## CuZn(110) coating on rock salt-structured KBr(001)
ML-r2SCAN+rVV10 with HSE06 band edges results
Schottky barrier height for electrons: 2.96 eV

## NiAl(110) on BeAl2O4(101) (olivine structure)
ML-r2SCAN+rVV10 with HSE06 band edges results
Schottky barrier height for electrons: 4.30 eV

## Nb(110) on LiF(110) (rock salt structure)
ML-r2SCAN+rVV10 with HSE06 band edges results
Schottky barrier height for electrons: 4.94 eV

## Sb(0001) on LaOBr(001) (matlockite structure)
ML-r2SCAN+rVV10 with HSE06 band edges results
Schottky barrier height for electrons: 1.75 eV

## Pd(111) coating on BN(0001) (layered boron nitride type)
ML-r2SCAN+rVV10 with HSE06 band edges results
Schottky barrier height for electrons: 3.57 eV

## Cu3Au(111) coating on andalusite-structured Al2SiO5(001)
ML-r2SCAN+rVV10 with HSE06 band edges results
Schottky barrier height for electrons: 3.76 eV

## Tl(0001) coating on GeO2(101) (rutile type)
ML-r2SCAN+rVV10 with HSE06 band edges results
Schottky barrier height for electrons: 0.52 eV

## K(110) coating on X2 oxyorthosilicate-structured Y2SiO5(001)
ML-r2SCAN+rVV10 with HSE06 band edges results
Schottky barrier height for electrons: 1.94 eV